Estimated by a model fitted to DFT

Crystal & Symmetry & Case & Theory & Remark & Result \\
\hline
HfO2 & Pca21 & Lu on Hf's site next to interstitial Ni & surrogate hybrid DFT (HSE06) & shallow levels aren't counted & transition level ε(2−/−) measured from the VBM 5.45 eV \\
β-Ga2O3 & - & pair made of interstitial C and a missing Ga atom & ML-estimated hybrid DFT (HSE06) & shallow levels aren't counted & transition level ε(+/2+) measured from the VBM 1.32 eV \\
zincblende BN & - & pair made of a W-on-B substitution and a Fe-on-B substitution & ML-estimated hybrid DFT (HSE06) & shallow levels aren't counted & transition level ε(2−/−) measured from the VBM 5.54 eV \\
rutile SnO2 & P42/mnm & pair made of a Sc-on-Sn substitution and an Al-on-Sn substitution & ML-hybrid DFT (HSE06) & shallow levels aren't counted & transition level ε(0/+) measured from the VBM 0.45 eV \\
cubic Y2O3 & - & pair made of a Si-on-Y substitution and a Sc-on-Y substitution & estimated hybrid DFT (HSE06) & shallow levels aren't counted & transition level ε(2−/−) measured from the VBM 5.36 eV \\
alpha-quartz SiO2 & P3221 & Ba on Si's site next to Zn on Si's site & ML-estimated hybrid DFT (HSE06) & shallow levels aren't counted & transition level ε(3−/2−) measured from the VBM 4.43 eV \\
wurtzite AlN & P63mc & Mn on Al's site next to W on Al's site & ML-hybrid DFT (HSE06) & shallow levels aren't counted & transition level ε(+/2+) measured from the VBM 1.87 eV \\
4H-SiC & - & pair made of interstitial Na and a Mo-on-C substitution & estimated hybrid DFT (HSE06) & shallow levels aren't counted & transition level ε(2+/3+) measured from the VBM 1 eV \\
α-Al2O3 & - & pair made of interstitial F and a Sn-on-Al substitution & ML-predicted hybrid DFT (HSE06) & shallow levels aren't counted & transition level ε(0/+) measured from the VBM 1.25 eV \\
hafnon (HfSiO4) & - & pair made of a Sc-on-Hf substitution and a Ni-on-Si substitution & ML-hybrid DFT (HSE06) & shallow levels aren't counted & transition level ε(−/0) measured from the VBM 0.95 eV \\
diamond cubic Si & - & pair made of interstitial Co and substitutional Pd & surrogate hybrid DFT (HSE06) & shallow levels aren't counted & transition level ε(−/0) measured from the VBM 0.89 eV \\
monoclinic ZrO2 & - & pair made of interstitial K and an Ag-on-Zr substitution & ML-predicted hybrid DFT (HSE06) & shallow levels aren't counted & transition level ε(+/2+) measured from the VBM 0.24 eV \\
anatase TiO2 & I41/amd & Mg on Ti's site next to interstitial Co & surrogate hybrid DFT (HSE06) & shallow levels aren't counted & transition level ε(0/+) measured from the VBM 1.71 eV \\
wurtzite ZnO & P63mc & S on O's site next to interstitial N & ML-estimated hybrid DFT (HSE06) & shallow levels aren't counted & transition level ε(2+/4+) measured from the VBM 0.2 eV \\
hexagonal La2O3 & P-3m1 & C on La's site next to a vacancy of O & ML-hybrid DFT (HSE06) & shallow levels aren't counted & transition level ε(3+/4+) measured from the VBM 0.44 eV \\
alpha-GaN & - & pair made of a Ti-on-Ga substitution and a C-on-N substitution & ML-predicted hybrid DFT (HSE06) & shallow levels aren't counted & transition level ε(0/+) measured from the VBM 0.11 eV \\